Surrogate-model predictions

1. HfO2 (Pca21), vacancy of Hf next to interstitial Co: ML-estimated DFT-HSE06 (remark: shallow levels aren't counted) charge-state transition level (2-/3-) referenced to the VBM 4.04 eV
2. 4H-SiC (#186), Be$_\text{Si}$-Zn$_\text{Si}$ complex: surrogate DFT-HSE06 (remark: shallow levels aren't counted) charge-state transition level (2-/3-) referenced to the VBM 1.58 eV